KH3Cl4 (I-42m) | ML-r²SCAN+rVV10 | energy of the next conduction band above the lowest one: 1.21 eV
Li3SrTcN3 (R-3) | ML-r2SCAN | energy of the next conduction band above the lowest one: 0.13 eV
P14H16CdN2O6S (C2/c) | ML-r²SCAN+rVV10 | energy of the next conduction band above the lowest one: 0.00 eV
KBiCdO4 (Imma) | ML-r2SCAN | energy of the next conduction band above the lowest one: 1.81 eV
CaMgTl2PtPbI10 (P312) | ML-r²SCAN+rVV10 | energy of the next conduction band above the lowest one: 0.27 eV
ordered ScTeI0.5Cl0.5 (Pmm2) | ML-r²SCAN+rVV10 | energy of the next conduction band above the lowest one: 0.06 eV
Cs2Mg3Cl8 (C2/m) | ML-r²SCAN+rVV10 | energy of the next conduction band above the lowest one: 1.09 eV
CsNa2NpO5 (Immm) | ML-r2SCAN | energy of the next conduction band above the lowest one: 0.64 eV
P16H13NO3S (Imm2) | ML-r²SCAN+rVV10 | energy of the next conduction band above the lowest one: 0.04 eV
ordered KBr0.25Cl0.75 (Cmmm) | ML-r²SCAN+rVV10 | energy of the next conduction band above the lowest one: 1.23 eV
Rb3GeS3 (C2/m) | ML-r²SCAN+rVV10 | energy of the next conduction band above the lowest one: 0.65 eV
BaPS4 (P-1) | ML-r²SCAN+rVV10 | energy of the next conduction band above the lowest one: 0.29 eV
Cs2KYAs2 (Ibam) | ML-r²SCAN+rVV10 | energy of the next conduction band above the lowest one: 0.32 eV
ordered FrK0.6Rb0.4SnF6 (I-42d) | ML-r2SCAN | energy of the next conduction band above the lowest one: 0.83 eV
ordered Mg0.75Cd0.25In2S4 (P2/m) | ML-r²SCAN+rVV10 | energy of the next conduction band above the lowest one: 0.38 eV
C8H12Br2O6 (P21/c) | ML-r²SCAN+rVV10 | energy of the next conduction band above the lowest one: 0.00 eV
Mg3ZrTl2Bi2Se10 (Pna2_1) | ML-r²SCAN+rVV10 | energy of the next conduction band above the lowest one: 0.03 eV
KLaMo2O8 (Pbcn) | ML-r2SCAN | energy of the next conduction band above the lowest one: 0.00 eV
CaHfN2 (Pbca) | ML-r2SCAN | energy of the next conduction band above the lowest one: 0.05 eV
Ba3Na5Ca2Sb5Te15 (P-1) | ML-r²SCAN+rVV10 | energy of the next conduction band above the lowest one: 0.11 eV
BaBiSbO6 (P-31c) | ML-r2SCAN | energy of the next conduction band above the lowest one: 0.35 eV
DySbO3 (Pnma) | ML-r2SCAN | energy of the next conduction band above the lowest one: 0.12 eV
LiLaO2 (P21/c) | ML-r2SCAN | energy of the next conduction band above the lowest one: 0.12 eV
BaBe2In6O12 (P-6) | ML-r2SCAN | energy of the next conduction band above the lowest one: 1.51 eV